ML estimates.

Formula, Functional, Remark, Hole barrier from the first layer into the second [eV]
"Hg₀.₁₂₅Zn₀.₆₈₇₅Cd₀.₁₈₇₅S₀.₃₁₂₅Se₀.₆₈₇₅/Hg₀.₁₈₇₅Zn₀.₅₆₂₅Mg₀.₂₅Se heterojunction, (001) orientation, at the in-plane lattice constant of Ge", ML-HSE06+SOC, this method failed a lab check, -0.03
"Ga₀.₇₅Al₀.₂₅Sb/In₀.₄₃₇₅Al₀.₅Ga₀.₀₆₂₅As heterojunction, (001) orientation, at the in-plane lattice constant of GaSb", ML-HSE06+SOC, this method failed a lab check, 0.57
In0.1875Ga0.8125As0.4375Sb0.5625/GaSb on CdTe(001), ML-HSE06+SOC, this method failed a lab check, -0.05
"GaSb₀.₆₂₅As₀.₃₇₅/In₀.₆₈₇₅Ga₀.₃₁₂₅As₀.₅P₀.₅ heterojunction, (001) orientation, at the in-plane lattice constant of InP", ML-HSE06+SOC, this method failed a lab check, 0.68
"Zn₀.₉₃₇₅Cd₀.₀₆₂₅S₀.₁₈₇₅Se₀.₈₁₂₅/InP₀.₃₁₂₅As₀.₆₈₇₅ heterojunction, (110) orientation, at the in-plane lattice constant of In₀.₁₂₅Al₀.₈₇₅P", ML-HSE06+SOC, this method failed a lab check, -1.26
"Ga₀.₆₈₇₅Al₀.₃₁₂₅As/AlP heterojunction, (110) orientation, at the in-plane lattice constant of InP", ML-HSE06+SOC, this method failed a lab check, 0.65
"Sn₀.₀₆₂₅Ge₀.₉₃₇₅/Ga₀.₂₅In₀.₇₅As heterojunction, (001) orientation, at the in-plane lattice constant of GaAs", ML-HSE06+SOC, this method failed a lab check, 0.42
"InP₀.₃₇₅As₀.₆₂₅/In₀.₃₇₅Ga₀.₆₂₅As₀.₇₅Sb₀.₂₅ heterojunction, (110) orientation, at the in-plane lattice constant of InP", ML-HSE06+SOC, this method failed a lab check, -0.32